Q: What does ML-r2SCAN+rVV10 give for CuPd (110)/tantalum nitride (11−20) (ε-TaN structure) (remark: this method failed a lab check)?
A: The W_adh (upper limit 2 × metal surface energy) is 2.4 J m⁻².

Task: estimate the ML-r2SCAN+rVV10 result for osmium (0001)/gallium oxide (01−12) (corundum structure) (remark: this method failed a lab check).
Answer: W_adh (upper limit 2 × metal surface energy) 2.0 J m⁻²

Q: What does ML-r2SCAN+rVV10 give for rhodium (111)/lithium oxide (110) (antifluorite type) (remark: this method failed a lab check)?
A: The W_adh (upper limit 2 × metal surface energy) is 1.3 J m⁻².

Task: estimate the ML-r2SCAN+rVV10 result for Pt3Sn (111)/Pd-terminated PdCoO2 (0001) (delafossite type) (remark: this method failed a lab check).
Answer: W_adh (upper limit 2 × metal surface energy) 3.5 J m⁻²

Task: estimate the ML-r2SCAN+rVV10 result for copper (111)/yttrium fluoride (111) (β-YF3 type) (remark: this method failed a lab check).
Answer: W_adh (upper limit 2 × metal surface energy) 0.6 J m⁻²

Q: What does ML-r2SCAN+rVV10 give for CuAu (101)/lanthanum hexaboride (111) (calcium hexaboride type) (remark: this method failed a lab check)?
A: The W_adh (upper limit 2 × metal surface energy) is 1.8 J m⁻².

Task: estimate the ML-r2SCAN+rVV10 result for sodium (110)/niobium nitride (001) (rock salt type) (remark: this method failed a lab check).
Answer: W_adh (upper limit 2 × metal surface energy) 0.5 J m⁻²

Task: estimate the ML-r2SCAN+rVV10 result for aluminum (111)/titanium carbide (001) (rock salt type) (remark: this method failed a lab check).
Answer: W_adh (upper limit 2 × metal surface energy) 2.1 J m⁻²

Q: What does ML-r2SCAN+rVV10 give for Be(0001) on Ti-ended Ti2SC(0001) (211 MAX structure) (remark: this method failed a lab check)?
A: The W_adh (upper limit 2 × metal surface energy) is 3.9 J m⁻².

Q: What does ML-r2SCAN+rVV10 give for thallium (0001)/alumina (100) (β-gallia structure) (remark: this method failed a lab check)?
A: The W_adh (upper limit 2 × metal surface energy) is 0.37 J m⁻².

Task: estimate the ML-r2SCAN+rVV10 result for rhodium (111)/zirconia (111) (baddeleyite structure) (remark: this method failed a lab check).
Answer: W_adh (upper limit 2 × metal surface energy) 1.4 J m⁻²

Task: estimate the ML-r2SCAN+rVV10 result for Ni(111) on Ti-ended Ti2SC(0001) (211 MAX structure) (remark: this method failed a lab check).
Answer: W_adh (upper limit 2 × metal surface energy) 4.9 J m⁻²

Q: What does ML-r2SCAN+rVV10 give for copper (001)/aluminum fluoride (01−12) (rhombohedral trifluoride type) (remark: this method failed a lab check)?
A: The W_adh (upper limit 2 × metal surface energy) is 0.41 J m⁻².

Task: estimate the ML-r2SCAN+rVV10 result for Pb(001) on Sr-ended SrHfO3(010) (orthorhombic perovskite structure) (remark: this method failed a lab check).
Answer: W_adh (upper limit 2 × metal surface energy) 0.5 J m⁻²

Q: What does ML-r2SCAN+rVV10 give for CuZn (110)/lanthanum indate (001) (orthorhombic perovskite type) (remark: this method failed a lab check)?
A: The W_adh (upper limit 2 × metal surface energy) is 1.3 J m⁻².

Q: What does ML-r2SCAN+rVV10 give for scandium (0001)/cobalt disilicide (110) (fluorite type) (remark: this method failed a lab check)?
A: The W_adh (upper limit 2 × metal surface energy) is 3.1 J m⁻².

Task: estimate the ML-r2SCAN+rVV10 result for Pb(001) on MgF2(101) (rutile structure) (remark: this method failed a lab check).
Answer: W_adh (upper limit 2 × metal surface energy) 0.27 J m⁻²

Task: estimate the ML-r2SCAN+rVV10 result for titanium (0001)/vanadium monoboride (101) (CrB type) (remark: this method failed a lab check).
Answer: W_adh (upper limit 2 × metal surface energy) 5.0 J m⁻²

Task: estimate the ML-r2SCAN+rVV10 result for Ni(111) on Nb-ended Nb2AlC(0001) (211 MAX structure) (remark: this method failed a lab check).
Answer: W_adh (upper limit 2 × metal surface energy) 5 J m⁻²

Task: estimate the ML-r2SCAN+rVV10 result for silver (111)/SrO-terminated strontium titanate (001) (cubic perovskite type) (remark: this method failed a lab check).
Answer: W_adh (upper limit 2 × metal surface energy) 0.7 J m⁻²

Q: What does ML-r2SCAN+rVV10 give for Co(0001) on GaN(10−10) (wurtzite structure) (remark: this method failed a lab check)?
A: The W_adh (upper limit 2 × metal surface energy) is 2.3 J m⁻².

Task: estimate the ML-r2SCAN+rVV10 result for Ir(111) on TiSi-ended Ti5Si3(10−11) (Mn5Si3 structure) (remark: this method failed a lab check).
Answer: W_adh (upper limit 2 × metal surface energy) 5.0 J m⁻²

Q: What does ML-r2SCAN+rVV10 give for Co(0001) on NaTaO3(001) (orthorhombic perovskite structure) (remark: this method failed a lab check)?
A: The W_adh (upper limit 2 × metal surface energy) is 1.2 J m⁻².

Q: What does ML-r2SCAN+rVV10 give for titanium aluminide (101)/hafnium disilicide (101) (C49 type) (remark: this method failed a lab check)?
A: The W_adh (upper limit 2 × metal surface energy) is 3.2 J m⁻².

Task: estimate the ML-r2SCAN+rVV10 result for Zn(0001) on NbN(001) (rock salt structure) (remark: this method failed a lab check).
Answer: W_adh (upper limit 2 × metal surface energy) 1.2 J m⁻²

Task: estimate the ML-r2SCAN+rVV10 result for Sn(100) on LiYF4(101) (scheelite structure) (remark: this method failed a lab check).
Answer: W_adh (upper limit 2 × metal surface energy) 0.28 J m⁻²

Task: estimate the ML-r2SCAN+rVV10 result for Co(0001) on IrO2(100) (rutile structure) (remark: this method failed a lab check).
Answer: W_adh (upper limit 2 × metal surface energy) 3.3 J m⁻²

Task: estimate the ML-r2SCAN+rVV10 result for Ca(111) on TiSi2(111) (C49 structure) (remark: this method failed a lab check).
Answer: W_adh (upper limit 2 × metal surface energy) 1.1 J m⁻²

Q: What does ML-r2SCAN+rVV10 give for gold (001)/titanium monosilicide (001) (FeB type) (remark: this method failed a lab check)?
A: The W_adh (upper limit 2 × metal surface energy) is 2.8 J m⁻².

Task: estimate the ML-r2SCAN+rVV10 result for Li(110) on NiSi(210) (MnP structure) (remark: this method failed a lab check).
Answer: W_adh (upper limit 2 × metal surface energy) 1.1 J m⁻²

Q: What does ML-r2SCAN+rVV10 give for cobalt (0001)/Mo-terminated dimolybdenum boride (001) (CuAl2 type) (remark: this method failed a lab check)?
A: The W_adh (upper limit 2 × metal surface energy) is 4.9 J m⁻².

Q: What does ML-r2SCAN+rVV10 give for rhenium (0001)/lanthanum oxybromide (001) (matlockite type) (remark: this method failed a lab check)?
A: The W_adh (upper limit 2 × metal surface energy) is 0.5 J m⁻².